Machine-learning estimates, not calculations

formula & method & remark & interfacial work of separation [J/m^2] \\
\hline
Fm-3m Al(110) on I41/amd TiO2(112) & surrogate r²SCAN+rVV10 & this method failed a lab check: work of separation & 1.31 \\
film of barium antimonate (10$\bar{1}$2) (P$\bar{3}$1m) on sodium chloride (100) (Fm$\bar{3}$m) & surrogate r²SCAN+rVV10 & - & 0.55 \\
palladium (111) in contact with rock salt-structured tantalum carbide (001) & surrogate r²SCAN+rVV10 & this method has passed no lab check, and failed one on pairs that react & 3.34 \\
Pmmn Cu3Al(001) on P21/c TaON(100) & surrogate r²SCAN+rVV10 & this method failed a lab check: work of separation & 1.4 \\